Machine-learning estimates for known or invented materials:

| compound | symmetry | method | remark | result |
|---|---|---|---|---|
| lead titanate/Ba0.5Ca0.5Sn0.75Ti0.25O3 heterojunction, strained to Ba0.5Sr0.5TiO3 (001) | - | an ML model of a dielectric-dependent hybrid + SOC | this method failed a lab check | Ec(Ba0.5Ca0.5Sn0.75Ti0.25O3) - Ec(PbTiO3) 1.1 eV |
| platinum (111) on dititanium nitride (101) | - | ML-r2SCAN+rVV10 | this method failed a lab check | interfacial cleavage energy 4.5 J m-2 |
| Zn0.625Mg0.375S0.875Te0.125/In0.5625Al0.4375Sb on Hg0.3125Zn0.6875Se(110) | - | ML-HSE06 + SOC | this method failed a lab check | Ev(Zn0.625Mg0.375S0.875Te0.125) - Ev(In0.5625Al0.4375Sb) -2.1 eV |
| calcium zirconate/barium stannate heterojunction, strained to YLuO3 (001) | - | an ML model of a dielectric-dependent hybrid + SOC | this method failed a lab check | Ec(BaSnO3) - Ec(CaZrO3) -3.0 eV |
| CsNiH2Cl | #63 | ML-r2SCAN+rVV10 | - | E_form -0.7 eV atom⁻¹ |
| cryolite-type sodium hexafluorogallate | - | ML-r2SCAN | - | predicted band gap Eg 7.3 eV |
| In0.5Ga0.5As0.25P0.75/GaAs0.75P0.25 on Ge(110) | - | ML-HSE06 + SOC | this method failed a lab check | Ev(In0.5Ga0.5As0.25P0.75) - Ev(GaAs0.75P0.25) -0.2 eV |
| a-Si0.38Sc0.31Mg0.23Sr0.08O1.535 | - | ML-r2SCAN | a learned potential made the glass | energy of formation -3.2 eV atom⁻¹ |
| Fm-3m CoSi2(110) on Fd-3m MgAl2O4(100) | - | ML-r2SCAN+rVV10 with HSE06 band edges | this method failed a lab check | n-type barrier height 2.9 eV |
| crystalline W3HfN4 deposited on amorphous zirconia | - | ML-r2SCAN | a learned potential made the glass; this method failed a lab check | effective gate work function φm,eff 4.3 eV |
| Ag2Bi2US6 | #12 | ML-r2SCAN+rVV10 | without LO-TO splitting | highest Γ-point phonon frequency 285 cm-1 |
| crystalline Pb3TiN4 deposited on amorphous zirconia, with 2 O/nm² at the interface | - | ML-r2SCAN | a learned potential made the glass; this method failed a lab check | effective gate work function φm,eff 4.2 eV |
| Eu2Cd4SbN3 | #164 | ML-r2SCAN+rVV10 | - | B0 78 GPa |
| crystalline NbRu deposited on amorphous hafnium oxide | - | ML-r2SCAN | a learned potential made the glass; this method failed a lab check | effective gate work function φm,eff 4.1 eV |
| YNiPdRhAu | P2 | ML-r2SCAN | - | G 53 GPa |
| Cmcm sodium tetrafluoroaluminate (010)/Fm-3m tantalum carbide (100) | - | ML-r2SCAN+rVV10 | this method failed a lab check | work of separation (WoS) 0.5 J m-2 |